Read every value below as a machine-learned estimate of what the stated method would give, not as a calculation or measurement. Some random noise has been added.

Next is a layer of Ta(110) on a substrate of B-type pentoxide-type Ta2O5(100) with Zr impurities at 1.4e15 cm⁻² sandwiched between them (remark: this method failed a lab check: a work of adhesion's change between two substrates), where ML-estimated r2SCAN+rVV10 puts the relaxed separation work at 3.0 J/m2.
The film-substrate work of separation (including relaxation, with the impurity remaining on the surface where it is more stable) obtained with ML-estimated r2SCAN+rVV10 for an interface holding O impurities at 2.5e14 cm⁻² between Ir(001) and ZrSiO4(100) (zircon structure) (remark: this method failed a lab check: a work of adhesion's change between two substrates) is about 1.4 J/m².
The predicted relaxed work of separation for an interface holding 2/3 ML of Cl between Nb(110) and LaScO3(010) (orthorhombic perovskite structure) (remark: not checked against measurements), using ML-estimated r2SCAN, is 0.4 J/m2.
In this work, the segregation energy for an interstitial W atom at the Gd3Si5/Ge(111) interface (remark: an idealized interface) at the ML-estimated r2SCAN level is -3.8 eV.
